# Values estimated by a neural network for real and hypothetical materials

[ML-HSE06] ZnMn2O4 [Cm], (20-1) surface, from the bulk band edges: valence band maximum below the vacuum level = 5.3 eV
[ML-r2SCAN] F17Gd3Zr2 (102) surface [#132], from the bulk band edges: valence band maximum below the vacuum level = 10.0 eV
[ML-HSE06] tungsten trioxide (WO3) [#14], (011) facet, from the bulk band edges: valence band maximum below the vacuum level = 9.6 eV
[ML-r2SCAN] Sn3ZrO8 [Immm], (001) surface, from the bulk band edges: valence band maximum below the vacuum level = 7.8 eV
[ML-r2SCAN] Ba3O9Pa2Zn (0001) surface [#164], from the bulk band edges: valence band maximum below the vacuum level = 4.5 eV
[ML-r2SCAN] GeLi8O6 (21-30) surface [#185], from the bulk band edges: valence band maximum below the vacuum level = 5.2 eV
[ML-r2SCAN] Bi7O9Rb3Se3 (11-20) surface [#173], from the bulk band edges: valence band maximum below the vacuum level = 4.6 eV
[ML-r2SCAN] La3MnSe6 [P1], (111) surface, from the bulk band edges: valence band maximum below the vacuum level = 5.2 eV
[ML-HSE06] NiGe(PO4)2 [C2/m], (11-2) surface, from the bulk band edges: valence band maximum below the vacuum level = 9.3 eV
[ML-r2SCAN+rVV10] Bi3KLi2Se6 (010) surface [#12], from the bulk band edges: valence band maximum below the vacuum level = 5.0 eV
[ML-r2SCAN] Bi6O12Se (21-34) surface [#148], from the bulk band edges: valence band maximum below the vacuum level = 5.5 eV
[ML-HSE06] RaAg2SnS4 [Ama2], (110) surface, from the bulk band edges: valence band maximum below the vacuum level = 5.6 eV
[ML-HSE06] Rb2SI6 [P4/mnc], (101) surface, from the bulk band edges: valence band maximum below the vacuum level = 6.1 eV
[ML-r2SCAN] O9Sr3Te2 (10-10) surface [#194], from the bulk band edges: valence band maximum below the vacuum level = 5.8 eV
[ML-HSE06] As2GaO4 (001) surface [#14], from the bulk band edges: valence band maximum below the vacuum level = 6.6 eV
[ML-HSE06] Ca2O3Sr (21-32) surface [#164], from the bulk band edges: valence band maximum below the vacuum level = 4.7 eV
[ML-HSE06] B3N5Sc2 (010) surface [#44], from the bulk band edges: valence band maximum below the vacuum level = 5.1 eV
[ML-HSE06] C6CoFrN6Na2 (102) surface [#14], from the bulk band edges: valence band maximum below the vacuum level = 8.8 eV
[ML-r2SCAN+U] FeO6Sc3 (11-1) surface [#15], from the bulk band edges: valence band maximum below the vacuum level = 6.1 eV
[ML-r2SCAN] Cs2Mn3S4 [P2/c], (001) surface, from the bulk band edges: valence band maximum below the vacuum level = 3.6 eV
[ML-r2SCAN] lutetium hydroxide (Lu(OH)3) [#176], (11-20) facet, from the bulk band edges: valence band maximum below the vacuum level = 5.7 eV
[ML-HSE06] Ba7Cu3Sb5Te10 [R3m], (01-12) surface, from the bulk band edges: valence band maximum below the vacuum level = 4.2 eV
[ML-r2SCAN] sodium tetraselenophosphate (Na3PSe4) [#217], (110) facet, from the bulk band edges: valence band maximum below the vacuum level = 4.2 eV
[ML-r2SCAN] HfInO6Sb (0001) surface [#163], from the bulk band edges: valence band maximum below the vacuum level = 8.0 eV